Calculated results with some random noise added

Compound & Space group & Case & Theory & Remark & Result \\
\hline
HZO & Pc & C$_{O}$–F$_{O}$ center, alloy in an ordered configuration & approximate DFT-HSE06 & - & transition level above valence band (+3/+1) 2.89 eV \\
ferroelectric orthorhombic hafnium oxide & - & Si$_{Hf}$–Ta$_{Hf}$ center & approximate DFT-HSE06 & some electrons of Si_Hf–Ta_Hf(-4) may be the host's own; the host may rearrange around Si_Hf–Ta_Hf(-4) & transition level above valence band (-2/-4) 5.02 eV \\
α-alumina & R-3c & Si$_{Al}$–O$_{i}$ center & approximate DFT-HSE06 & - & transition level above valence band (+1/-1) 4.3 eV \\
molybdenite (molybdenum disulfide) & P6$_{3}$/mmc & F$_{S}$–V$_{Mo}$ center & approximate DFT-HSE06 & F_S–v_Mo(-3) may not be converged; at or just beyond a band edge in HSE06 & transition level above valence band (-2/-3) 1.54 eV \\